| crystal | symmetry | case | method | remark | (+1/0) defect level above the top of the valence band [eV] |
|---|---|---|---|---|---|
| Ca4Ta2O9 | P21/c | Tc_{Ca} center | ML-r2SCAN with HSE06 band edges | further charges may be stable | 3.97 |
| SrB4S7 | Pmn21 | S vacancy | ML-r2SCAN with HSE06 band edges | further charges may be stable | 1.87 |
| Ba2MoO5 | P4mm | F_{O} center | ML-hybrid DFT (HSE06) | further charges may be stable | 2.97 |
| Li4Y4As2S9 | P-1 | O_{S} center | ML-hybrid DFT (HSE06) | further charges may be stable | 0.08 |
| zinc metagermanate | R3c | N_{Ge} center | ML-r2SCAN with HSE06 band edges | further charges may be stable | 1.75 |
| CeO2 | Pbcn | interstitial H | ML-hybrid DFT (HSE06) | further charges may be stable | 2.90 |
| BeAlAsTe | R3m | Te_{As} center | ML-r2SCAN+rVV10 with HSE06 band edges | further charges may be stable | 2.20 |
| RbKAgAs | P21/m | S on As's site | ML-hybrid DFT (HSE06) | further charges may be stable | 1.63 |
| cuprite (red copper oxide) | - | F_{O} center | ML-hybrid DFT (HSE06) | further charges may be stable | 0.34 |
| Ca2VO4 | I-42d | Si_{V} center | ML-r2SCAN with HSE06 band edges | further charges may be stable | 0.71 |
| CaMoO4 | I41/a | Ca on Mo's site | ML-r2SCAN with HSE06 band edges | further charges may be stable | 1.97 |
| C20H14Se2 | P-1 | V_{Se} center | ML-DD-RSH-CAM | further charges may be stable | 0.80 |
| Y2TeSe2 | I41md | F_{Te} center | ML-DD-RSH-CAM | further charges may be stable | 2.25 |
| Li4WO5 | P-1 | Fe_{Li} center | ML-DD-RSH-CAM | further charges may be stable | 5.66 |
| SiSeS | C2/m | Br_{Se} center | ML-r2SCAN+rVV10 with HSE06 band edges | further charges may be stable | 1.87 |
| YAl7N8 | Cm | P on Al's site | ML-DD-RSH-CAM | further charges may be stable | 3.58 |
| BaAl2(P2O7)2 | P-1 | F_{O} center | ML-r2SCAN with HSE06 band edges | further charges may be stable | 4.52 |
| GaAs | F-43m | O on As's site | ML-hybrid DFT (HSE06) | further charges may be stable | 0.75 |
| strontium gallium sulfide | Fddd | vanadium substitutional on gallium | ML-hybrid DFT (HSE06) | further charges may be stable | 0.93 |
| BN | P63mc | N on B's site | ML-hybrid DFT (HSE06) | further charges may be stable | 2.61 |
| KPO3ClH3 | Pc | Cl_{O} center | ML-DD-RSH-CAM | further charges may be stable | 5.73 |
| copper aluminum dioxide | P63/mmc | H_{i} center | ML-r2SCAN with HSE06 band edges | further charges may be stable | 1.03 |
| Ca2SnSiP4 | I-4 | V_{Sn} center | ML-hybrid DFT (HSE06) | further charges may be stable | 0.99 |
| CsBH4 | P42/nmc | H vacancy | ML-r2SCAN with HSE06 band edges | further charges may be stable | 3.47 |
| GaSe2 | P1 | Cl on Se's site | ML-DD-RSH-CAM | further charges may be stable | 1.01 |
| Mg2ZnSeS2 | Cmc21 | Mn_{Mg} center | ML-hybrid DFT (HSE06) | further charges may be stable | 0.15 |
| magnesium titanium trioxide | R3c | F_{O} center | ML-hybrid DFT (HSE06) | further charges may be stable | 4.13 |
| MgZnS2 | I-42d | Mg_{i} center | ML-hybrid DFT (HSE06) | further charges may be stable | 3.48 |
| Ag2In2TeS3 | C2 | V_{In} center | ML-hybrid DFT (HSE06) | further charges may be stable | 0.52 |
| SrWON2 | P1 | S_{N} center | ML-r2SCAN with HSE06 band edges | further charges may be stable | 1.41 |
| SrCa5O6 | C2/m | Ho_{Ca} center | ML-r2SCAN with HSE06 band edges | further charges may be stable; 4f levels left out | 5.19 |
| In4Sn3O12 | P-1 | In vacancy | ML-r2SCAN with HSE06 band edges | further charges may be stable | 1.56 |